compound  symmetry  functional  remark  highest optical phonon frequency at Γ [cm⁻¹]
MgZrRhPd  F-43m  ML-r2SCAN  without LO-TO splitting  243
zinc gallium sulfide  P6̄2c  ML-r2SCAN  without LO-TO splitting  415